Estimated by a model fitted to DFT

With ML-estimated HSE06 hybrid DFT, we obtain for a defect pair of oxygen-site nitrogen and oxygen-site phosphorus (N_{O}–P_{O}) in ferroelectric orthorhombic HfO₂ a binding energy (positive if they attract) (N_O(-1) + P_O(+1) → N_O–P_O(0)) of 1.33 eV.
With estimated HSE06 hybrid DFT, we obtain for a defect pair of oxygen-site nitrogen and zinc-site niobium (N_{O}–Nb_{Zn}) in wurtzite ZnO a binding energy (positive if they attract) (N_O(-1) + Nb_Zn(+2) → N_O–Nb_Zn(+1)) of 1.7 eV.
Calculations on a defect pair of gallium-site tantalum and an interstitial beryllium atom (Ta_{Ga}–Beᵢ) in wurtzite GaN (space group #186) with surrogate HSE06 hybrid DFT yield a binding energy (positive if they attract) (Ta_Ga(0) + Be_i(+2) → Ta_Ga–Be_i(+2)) of 0.53 eV.
With estimated HSE06 hybrid DFT, we obtain for Ba on Ce's site next to Zn on Ce's site in ceria (CeO2) (space group Fm-3m) a binding energy (positive if they attract) (Ba_Ce(-2) + Zn_Ce(-2) → Ba_Ce–Zn_Ce(-4)) of 0.01 eV.
With ML-predicted HSE06 hybrid DFT, we obtain for a defect pair of boron-site arsenic and antisite nitrogen on the boron sublattice (As_{B}–N_{B}) in h-BN (space group #194) a binding energy (positive if they attract) (As_B(+1) + N_B(0) → As_B–N_B(+1)) of 0.96 eV.
With ML-predicted HSE06 hybrid DFT, we obtain for a defect pair of germanium-site carbon and germanium-site indium (C_{Ge}–In_{Ge}) in hexagonal GeO₂ a binding energy (positive if they attract) (between neutral defects) of 1.13 eV.
Calculations on a defect pair of aluminum-site tin and aluminum-site tantalum (Sn_{Al}–Ta_{Al}) in α-Al₂O₃ with estimated HSE06 hybrid DFT yield a binding energy (positive if they attract) (Sn_Al(-1) + Ta_Al(-1) → Sn_Al–Ta_Al(-2)) of 0.93 eV.
Calculations on La on Al's site next to Re on Al's site in wurtzite AlN (space group P63mc) with ML-predicted HSE06 hybrid DFT yield a binding energy (positive if they attract) (Fermi level at the valence band's top) of -0.36 eV.
Calculations on a defect pair of zinc-site hafnium and zinc-site lithium (Hf_{Zn}–Li_{Zn}) in zincblende ZnS (space group #216) with estimated HSE06 hybrid DFT yield a binding energy (positive if they attract) (Hf_Zn(+1) + Li_Zn(-1) → Hf_Zn–Li_Zn(0)) of 0.53 eV.
With ML-estimated HSE06 hybrid DFT, we obtain for Cu on Ti's site next to interstitial H in tetragonal SrTiO3 (space group I4/mcm) a binding energy (positive if they attract) (Cu_Ti(0) + H_i(+1) → Cu_Ti–H_i(+1)) of 0.36 eV.
With surrogate HSE06 hybrid DFT, we obtain for a defect pair of carbon-site tellurium and an interstitial vanadium atom in 4H-SiC (space group #186) a binding energy (positive if they attract) (between neutral defects) of 1.04 eV.
With ML-estimated HSE06 hybrid DFT, we obtain for a defect pair of silicon-site magnesium and silicon-site yttrium (Mg_{Si}–Y_{Si}) in low quartz (SiO₂) a binding energy (positive if they attract) (between neutral defects) of 2.99 eV.